Hf1 W31 (C222_1, no. 20) by ML-r²SCAN -> plasma frequency ωp 5.76 eV
Ca1 P3 Sb2 Ti5 Tl3 (Pmmm, no. 47) by ML-r²SCAN -> plasma frequency ωp 2.56 eV
Nb1 Ru1 V1 W1 (F-43m, no. 216) by ML-r²SCAN -> plasma frequency ωp 3.89 eV
Ge1 N2 Ra1 Rh2 (P-4m2, no. 115) by ML-r²SCAN -> plasma frequency ωp 4.13 eV
Zr4Pt3As8 (P-4m2) by ML-r²SCAN -> plasma frequency ωp 4.12 eV
Pd6 Rh1 Zn2 (P-62m, no. 189) by ML-r²SCAN -> plasma frequency ωp 3.95 eV
ScCo2Ge (Fm-3m) by ML-r²SCAN -> plasma frequency ωp 3.89 eV
Al2 Co1 Ti1 (P4/mmm, no. 123) by ML-r²SCAN -> plasma frequency ωp 3.83 eV
Ga7 Ni3 (C2/m, no. 12) by ML-r²SCAN -> plasma frequency ωp 5.05 eV
B6 Lu2 Os1 (Pbam, no. 55) by ML-r²SCAN -> plasma frequency ωp 1.73 eV
Sc2Ru5ZnNi2 (P4/mbm) by ML-r²SCAN -> plasma frequency ωp 3.36 eV
Au1 Cr2 N1 P2 (Pm, no. 6) by ML-r²SCAN -> plasma frequency ωp 1.83 eV
Fe1 La4 Sn8 (Pmm2, no. 25) by ML-r²SCAN -> plasma frequency ωp 2.51 eV
Ga5 Mg4 Ru1 (I4mm, no. 107) by ML-r²SCAN -> plasma frequency ωp 4.69 eV
Cu24 Ge7 Pb1 (Imm2, no. 44) by ML-r²SCAN -> plasma frequency ωp 4.84 eV
Ag1 Ge2 In1 (P2_1/m, no. 11) by ML-r²SCAN -> plasma frequency ωp 4.52 eV
Zr6FeTa5 (Immm) by ML-r²SCAN -> plasma frequency ωp 4.07 eV
As3 Ge3 Hf1 Zr2 (P4/nmm, no. 129) by ML-r²SCAN -> plasma frequency ωp 4.32 eV
As1 Eu1 Ir2 Sb1 Th1 (P-62m, no. 189) by ML-r²SCAN -> plasma frequency ωp 2.21 eV
Ta2CuSn (P4/mmm) by ML-r²SCAN -> plasma frequency ωp 4.87 eV
LuY4GeS4 (I4/m) by ML-r²SCAN -> plasma frequency ωp 4.82 eV
NiCu3 (Imm2) by ML-r²SCAN -> plasma frequency ωp 6.17 eV
B1 Ge1 (P4/nmm, no. 129) by ML-r²SCAN -> plasma frequency ωp 6.94 eV
Al1 La3 Ru3 (Cmcm, no. 63) by ML-r²SCAN -> plasma frequency ωp 2.66 eV
Mo3 Ni7 P4 Zn1 (I4/mmm, no. 139) by ML-r²SCAN -> plasma frequency ωp 2.66 eV
Ca7 Ga4 Li1 (P-3m1, no. 164) by ML-r²SCAN -> plasma frequency ωp 2.38 eV
Mg1 N4 Ti3 (I4/mmm, no. 139) by ML-r²SCAN -> plasma frequency ωp 5.20 eV
La4 Si1 Tb6 Te11 Y1 (P4mm, no. 99) by ML-r2SCAN+rVV10 -> plasma frequency ωp 3.72 eV
Ag4 Al3 Ca4 Tl21 (Imm2, no. 44) by ML-r²SCAN -> plasma frequency ωp 3.53 eV
Co1 Pt3 Y1 (C2/m, no. 12) by ML-r²SCAN -> plasma frequency ωp 3.11 eV
In9 Ir3 La2 (C2/c, no. 15) by ML-r²SCAN -> plasma frequency ωp 2.65 eV
Zr3InC2 MAX phase by ML-r²SCAN -> intraband plasma energy at the r2SCAN level 3.52 eV